# Neural-network predictions for known or invented materials

amorphous magnesium silicon zinc oxide (Si/(Mg+Si+Zn) = 0.27, Zn/(Mg+Si+Zn) = 0.06) by ML-DFT-r2SCAN (remark: a learned potential made the glass) → dielectric constant κ (static) 8.7
a-AlSiON (24.2 at.% Al, 14.8 at.% Si, 51.2 at.% O and 9.8 at.% N) by ML-DFT-r2SCAN (remark: a learned potential made the glass) → dielectric constant κ (static) 7.40
amorphous Al77Hf19Nb4 oxide by ML-DFT-r2SCAN (remark: a learned potential made the glass) → dielectric constant κ (static) 11.2
amorphous Ta45Bi37Ti12Hf6 oxide by ML-DFT-r2SCAN (remark: a learned potential made the glass) → dielectric constant κ (static) 24.6
a-Hf–B–N–H (7 at.% Hf, 77 at.% B, 9 at.% N and 7 at.% H, mass density 2.615 g cm⁻³) by ML-DFT-r2SCAN (remark: a learned potential made the glass) → dielectric constant κ (static) 16.7
amorphous silicon calcium germanium oxide (Ca/(Si+Ca+Ge) = 0.39, Ge/(Si+Ca+Ge) = 0.15) by ML-DFT-r2SCAN (remark: a learned potential made the glass) → dielectric constant κ (static) 8.0
a-Si–Te–Se–S (19 at.% Si, 33 at.% Te, 5 at.% Se and 43 at.% S) by ML-DFT-r2SCAN (remark: a learned potential made the glass) → dielectric constant κ (static) 11.2
amorphous Sc44Cu40Hf12Si4 oxide by ML-DFT-r2SCAN (remark: a learned potential made the glass) → dielectric constant κ (static) 17.5
a-In-Lu-O (cation ratio In:Lu = 78:22) by ML-DFT-r2SCAN (remark: a learned potential made the glass) → dielectric constant κ (static) 16.0
amorphous Hf53Lu37Si10 oxide by ML-DFT-r2SCAN (remark: a learned potential made the glass) → dielectric constant κ (static) 15.8
amorphous Ge31As30Se26S13 by ML-DFT-r2SCAN (remark: a learned potential made the glass) → dielectric constant κ (static) 13.9
a-Sn–As–Te–S (11 at.% Sn, 8 at.% As, 50 at.% Te and 31 at.% S) by ML-DFT-r2SCAN (remark: a learned potential made the glass) → dielectric constant κ (static) 24.0
amorphous tellurium phosphorus oxide (P/(Te+P) = 0.4) by ML-DFT-r2SCAN (remark: a learned potential made the glass) → dielectric constant κ (static) 16.5
amorphous aluminum tantalum hafnium oxide (Ta/(Al+Ta+Hf) = 0.26, Hf/(Al+Ta+Hf) = 0.2) by ML-DFT-r2SCAN (remark: a learned potential made the glass) → dielectric constant κ (static) 13.1
amorphous boron titanium oxide (Ti/(B+Ti) = 0.32) by ML-DFT-r2SCAN (remark: a learned potential made the glass) → dielectric constant κ (static) 8.0
amorphous titanium germanium zirconium silicon oxide (Ti$_{0.29}$Ge$_{0.26}$Zr$_{0.25}$Si$_{0.2}$O$_2$) by ML-DFT-r2SCAN (remark: a learned potential made the glass) → dielectric constant κ (static) 12.6